Machine-learning estimates, not calculations

ML-r2SCAN+rVV10 run on R-3m Y2C(0001) on Fm-3m Co(100) finished: ideal work of separation (W_sep) = 3.25 J/m2
ML-r2SCAN+rVV10 run on Pnnm PtO2(010) on Pbam Bi2Al4O9(100) finished: ideal work of separation (W_sep) = 0.6 J/m2
ML-r2SCAN+rVV10 run on YSi (010) [Cmcm]/TiN (100) [Fm3̄m] stack finished: ideal work of separation (W_sep) = 1.45 J/m2
ML-r2SCAN+rVV10 run on V₃Sb (111) [Pm3̄n]/Pb₃O₄ (110) [Pbam] stack (remark: this method failed a lab check: work of separation) finished: ideal work of separation (W_sep) = 3.44 J/m2
ML-r2SCAN+rVV10 run on P4/mmm TiAl(001) on P63/mmc BaAgP(10-10) (remark: this method failed a lab check: work of separation) finished: ideal work of separation (W_sep) = 2.19 J/m2
ML-r2SCAN+rVV10 run on PbO (100) [Pbcm]/Pb₂O₃ (102̄) [P2₁/c] stack finished: ideal work of separation (W_sep) = 0.43 J/m2
ML-r2SCAN+rVV10 run on TaNi₂ (110) [I4/mmm]/AuZn (110) [Pm3̄m] stack finished: ideal work of separation (W_sep) = 3.38 J/m2
ML-r2SCAN+rVV10 run on HfSe₃ (101̄) [P2₁/m]/AgI (110) [F4̄3m] stack finished: ideal work of separation (W_sep) = 0.21 J/m2
ML-r2SCAN+rVV10 run on Im-3m Nb(100) on Fm-3m Ni(100) finished: ideal work of separation (W_sep) = 4.39 J/m2
ML-r2SCAN+rVV10 run on ZrNi₃ (101̄0) [P6₃/mmc]/AgGaSe₂ (101) [I4̄2d] stack (remark: this method failed a lab check: work of separation) finished: ideal work of separation (W_sep) = 2.29 J/m2
ML-r2SCAN+rVV10 run on Ba₂ZnAs₂ (010) [Ibam]/BAs (110) [F4̄3m] stack finished: ideal work of separation (W_sep) = 0.62 J/m2
ML-r2SCAN+rVV10 run on MoO₂ (100) [P4₂/mnm]/RbHoSe₂ (0001) [R3̄m] stack (remark: this method failed a lab check: work of separation) finished: ideal work of separation (W_sep) = 0.35 J/m2
ML-r2SCAN+rVV10 run on TiSi (110) [Pnma]/YPd₃ (110) [Pm3̄m] stack finished: ideal work of separation (W_sep) = 3.48 J/m2
ML-r2SCAN+rVV10 run on SrSnO₃ (001) [Pnma]/SrZrO₃ (110) [Pm3̄m] stack finished: ideal work of separation (W_sep) = 3.07 J/m2
ML-r2SCAN+rVV10 run on LaNi₂ (100) [Fd3̄m]/HfSi (110) [Pnma] stack finished: ideal work of separation (W_sep) = 3.04 J/m2
ML-r2SCAN+rVV10 run on Pd₇Se₂ (101̄) [P2₁/c]/NbPd₃ (001) [I4/mmm] stack finished: ideal work of separation (W_sep) = 4.48 J/m2
ML-r2SCAN+rVV10 run on Co₂Si (100) [Pnma]/ZrO₂ (100) [Pca2₁] stack (remark: this method failed a lab check: work of separation) finished: ideal work of separation (W_sep) = 2.14 J/m2
ML-r2SCAN+rVV10 run on WSi₂ (001) [I4/mmm]/Ti₉Se₂ (100) [Pbam] stack finished: ideal work of separation (W_sep) = 4.45 J/m2
ML-r2SCAN+rVV10 run on CoGa₃ (100) [P4₂/mnm]/Ir₃Ge₇ (100) [Im3̄m] stack finished: ideal work of separation (W_sep) = 2.18 J/m2
ML-r2SCAN+rVV10 run on Ta (110) [Im3̄m]/YPt₂ (110) [Fd3̄m] stack finished: ideal work of separation (W_sep) = 4.18 J/m2
ML-r2SCAN+rVV10 run on Ag (100) [Fm3̄m]/WS₂ (0001) [P6₃/mmc] stack (remark: this method failed a lab check: work of separation) finished: ideal work of separation (W_sep) = 0.76 J/m2
ML-r2SCAN+rVV10 run on CoSn (101̄0) [P6/mmm]/PtSe₂ (0001) [P3̄m1] stack finished: ideal work of separation (W_sep) = 1.33 J/m2
ML-r2SCAN+rVV10 run on Fe (100) [Im3̄m]/NdMg₂ (100) [Fd3̄m] stack finished: ideal work of separation (W_sep) = 2.77 J/m2
ML-r2SCAN+rVV10 run on ZrGe (001) [Pnma]/La₂Hf₂O₇ (110) [Fd3̄m] stack (remark: this method failed a lab check: work of separation) finished: ideal work of separation (W_sep) = 1.17 J/m2
ML-r2SCAN+rVV10 run on PdHg (101) [P4/mmm]/SnS₂ (0001) [P3̄m1] stack (remark: this method failed a lab check: work of separation) finished: ideal work of separation (W_sep) = 0.74 J/m2
ML-r2SCAN+rVV10 run on BaMoO₃ (110) [Pm3̄m]/Sr₃GeO (100) [Pnma] stack (remark: this method failed a lab check: work of separation) finished: ideal work of separation (W_sep) = 1.02 J/m2
ML-r2SCAN+rVV10 run on Hf₃Si₂ (100) [P4/mbm]/ZnF₂ (100) [P4₂/mnm] stack (remark: this method failed a lab check: work of separation) finished: ideal work of separation (W_sep) = 1.91 J/m2
ML-r2SCAN+rVV10 run on Er (0001) [P6₃/mmc]/Nb₂GaC (0001) [P6₃/mmc] stack finished: ideal work of separation (W_sep) = 3.57 J/m2
ML-r2SCAN+rVV10 run on NaLuS₂ (101̄4) [R3̄m]/Rb₂Se₃ (010) [Cmc2₁] stack finished: ideal work of separation (W_sep) = 0.55 J/m2
ML-r2SCAN+rVV10 run on V (110) [Im3̄m]/Co₂Al₉ (011) [P2₁/c] stack finished: ideal work of separation (W_sep) = 3.98 J/m2
ML-r2SCAN+rVV10 run on Cmcm YSi(001) on R3m NiS(11-20) finished: ideal work of separation (W_sep) = 2.48 J/m2
ML-r2SCAN+rVV10 run on Pnma BaCu2S2(100) on C2/m As2Te3(100) finished: ideal work of separation (W_sep) = 0.89 J/m2